Estimates, from a fitted model

For each compound: ML-estimated enthalpy of formation [eV/atom]; ML-estimated bulk modulus B [GPa]; ML-estimated rigidity modulus [gigapascals]; ML-estimated melting point T_m [kelvin]; ML-estimated room-temperature thermal conductivity [W m⁻¹ K⁻¹]
Br2O | -0.01 11 6.4 321 1.73
AlFe2Si | -0.37 200 140 1686 39.9
PrCr3S6 | -1.29 90 48 1650 1.67
BaGa (space group Cmcm) | -0.44 27 15 1009 3.81
TaBr4F (space group I-4) | -1.44 10 6.6 476 0.68
TaFe3 | -0.10 200 90 1854 21.3
CsCo3F10 | -2.33 32 21 904 1.96
selenium disulfide (space group P41212) | 0.00 11 7.1 400 1.84
Ta2Fe3Ge | -0.27 230 110 1969 8.7
LaCo | -0.09 54 17 1107 9.7
TmNb2 (space group P63/mmc) | -0.03 110 28 1836 13.0
EuInO3 (space group Pnma) | -2.71 170 67 2086 5.6
SmIr | -0.64 120 34 1922 28.2
Al2CoS4 | -1.15 67 36 1499 3.04
Cs3P | -0.39 14 5.2 752 0.492
Ti0.61Sc0.39N1.11O0.1 | -1.97 230 150 2294 8.4
SmMg12NbGe2O20 | -2.97 140 80 1988 3.22
YSBr | -2.33 25 15 1500 2.85
Gd3VTcSn9 | -0.49 74 40 1285 5.7
Nb0.84Pb0.16 | -0.05 160 54 1901 11.9
Ag9.852Li6.568Si4 | -0.16 72 31 1013 46.9
Cd2Ge6 | 0.09 61 29 614 13.5
ZrIn | -0.44 90 56 1848 27.3
Tb3Se3.92S0.08 | -2.12 77 34 2007 1.79
Tm3PO3 | -3.32 120 64 2341 2.71
Fe3BiAu3 | 0.08 110 34 1108 10.3
AgGdCl4 | -1.96 37 11 812 0.71
K6PS5Br | -1.37 19 8 988 0.74
lithium disulfide (space group Pm-3m) | -1.12 31 20 908 2.68
YNi8 | -0.24 160 69 1621 34.5
LaY12 (space group I4/mmm) | -0.07 40 23 1554 10.1
ZnCo | -0.11 150 61 1321 43.7